Task: estimate the ML-r2SCAN+rVV10 result for LiZnP(110) deposited on cubic TaN(100) (remark: this method failed a lab check).
Answer: work of separation W_sep 1.26 J/m2

Q: What does ML-r²SCAN give for KH₂AsO₄ [Fdd2, #43]?
A: The hole effective mass mp* is 16.9 m₀.

Task: estimate the ML-r²SCAN result for the crystalline HfMoCd₂/a-HfSiO₄ interface (remark: a learned potential made the glass).
Answer: work of separation W_sep without relaxation 1.39 J/m2

Q: What does ML-r2SCAN+rVV10 with HSE06 band edges give for monoclinic Ga₂O₃(100) grown on HfS₂(0001)?
A: The valence band lineup (Ga₂O₃ measured from HfS₂) is -1.04 eV.